HgO$_{4}$PbRb$_{2}$ (C2, no. 5) was studied in ML-r2SCAN, where its effective mass of electrons equals 0.58 m₀.